Wherever a method is named below, the value is a machine-learned estimate of what it would give, not a calculation or measurement. Some random noise has been added.

Within estimated HSE06, the binding energy (positive if they attract) (between neutral defects) for a vacancy of Zr next to Li on Si's site in ZrSiO4 (I41/amd) comes to 2.2 eV.
Note on interstitial Ag next to interstitial Li in tetragonal SrTiO3 (I4/mcm): binding energy of the complex for neutral defects (positive means attraction) with estimated HSE06 is 1.3 eV.
The estimated HSE06 number for the binding energy of the complex for neutral defects (energy released on pairing) of the vacancy–Au complex (V_{Ga}–Au_{Ga}) in zinc-blende GaAs (F-43m, cubic) is about -0.1 eV.
If estimated HSE06 is used for a tellurium atom occupying an oxygen lattice site complexed with interstitial lithium in alpha-aluminum(III) oxide, the resulting pairing energy for neutral pair from neutral constituents (> 0 is attractive) is about -0.4 eV.
According to estimated HSE06, the binding energy of the complex for neutral pair from neutral constituents (energy released on pairing) for N on P's site next to interstitial Co in zinc-blende InP (F-43m) equals 0.78 eV.
Based on estimated HSE06, the E_b (isolated defects minus complex) for neutral pair from neutral constituents for Pt on C's site next to Se on C's site in C (Fd-3m) is estimated at about 2.5 eV.
Method: estimated HSE06; property: E<sub>bind</sub> (neutral defects, > 0 is attractive); structure: O<sub>i</sub>–La<sub>Sn</sub> in tetragonal SnO; value: 0.67 eV.
Going by estimated HSE06, the association energy for neutral pair from neutral constituents (positive if bound) for a complex of Na on the Sn site and a native O interstitial in α-SnO should be 0.3 eV.
Checked the estimated HSE06 neutral complex binding energy for the nearest-neighbour pair of Sn substituting for W and the F_S substitutional defect in WS2 monolayer and got 2.2 eV.
Question: For the H–Re complex (H$_\text{Sb}$–Re$_\text{Ga}$) in gallium antimonide GaSb, what is the binding energy E$_b$ for neutral pair from neutral constituents (isolated defects minus complex) in estimated HSE06? Answer: 1.70 eV.
Estimated HSE06 | a tantalum interstitial complexed with an iron interstitial in alpha-alumina | Eb for neutral pair from neutral constituents (positive = bound) | 0.02 eV
Entry for the (Si_S–Bi_W) defect complex in 2H-tungsten disulfide (P63/mmc): estimated HSE06 complex binding energy (neutral defects, positive if bound) = 0.7 eV.
